Machine-learning estimates for possibly hypothetical materials.

ML-PBEsol + spin-orbit coupling gives the strontium zinc antimonide SrZnSb₂ (space group #139) a ρ(300 K) of 37.8 micro-ohm cm.
ML-r2SCAN predicts that Mg2AgBi2Pd2 (space group Pa-3) has a ρ(300 K) of 20.4 micro-ohm cm.
ML-r2SCAN predicts that Sn₂NiZnY₂As₃ (space group #216) has a ρ(300 K) of 56 micro-ohm cm.
ML-r2SCAN gives intermetallic La₄MgCo (space group #12) a ρ(300 K) of 120 micro-ohm cm.
ML-r2SCAN predicts that intermetallic La₂VIn₈ (space group #123) has a ρ(300 K) of 38.6 micro-ohm cm.
ML-PBEsol gives URu2Zn20 (space group Fd-3m) a ρ(300 K) of 57 micro-ohm cm.
ML-PBEsol predicts that the calcium zinc carbide CaZnC₃ (space group #191) has a ρ(300 K) of 17.8 micro-ohm cm.
ML-r2SCAN gives Y2MnBBi (space group Cmcm) a ρ(300 K) of 87 micro-ohm cm.
ML-r2SCAN gives intermetallic DyMn₂Al₂ (space group #139) a ρ(300 K) of 49 micro-ohm cm.
ML-r2SCAN predicts that intermetallic Ca₂Pd₂In (space group #15) has a ρ(300 K) of 20.1 micro-ohm cm.
ML-r2SCAN predicts that Hg₁₀Mg₅Se₁₂S₃ (space group #156) has a ρ(300 K) of 73 micro-ohm cm.
ML-r2SCAN predicts that the tantalum vanadium phosphide TaVP (space group #62) has a ρ(300 K) of 38.6 micro-ohm cm.
ML-r2SCAN gives the yttrium manganese nitride Y₃Mn₂N₆ (space group #139) a ρ(300 K) of 64 micro-ohm cm.
ML-PBEsol predicts that Sc2AsSe (space group P63/mmc) has a ρ(300 K) of 23.1 micro-ohm cm.
ML-r2SCAN gives the cobalt rhodium selenide Co₈RhSe₈ (space group #225) a ρ(300 K) of 42.5 micro-ohm cm.
ML-r2SCAN predicts that intermetallic BaCaV₄ (space group #216) has a ρ(300 K) of 99 micro-ohm cm.
ML-r2SCAN gives intermetallic ReIr₃Cu₁₆Al₄ (space group #215) a ρ(300 K) of 29.8 micro-ohm cm.
ML-r2SCAN predicts that the zirconium scandium gallium carbide Zr₃Sc₃Ga₆C₂ (space group #12) has a ρ(300 K) of 80 micro-ohm cm.
ML-r2SCAN gives ScSi₅Ni₃Mo₁₂ (space group #129) a ρ(300 K) of 62 micro-ohm cm.
ML-r2SCAN predicts that intermetallic CaRhZnZr₃ (space group #187) has a ρ(300 K) of 77 micro-ohm cm.
ML-r2SCAN predicts that intermetallic Lu₄Zr₃Ga₂₀Ir (space group #123) has a ρ(300 K) of 23.4 micro-ohm cm.
ML-r2SCAN gives Zr2VB6 (space group P6/mmm) a ρ(300 K) of 11.3 micro-ohm cm.
ML-r2SCAN gives intermetallic NbRh₆Zn₅ (space group #65) a ρ(300 K) of 12.6 micro-ohm cm.
ML-PBEsol predicts that intermetallic Ru₃Cu (space group #123) has a ρ(300 K) of 10.4 micro-ohm cm.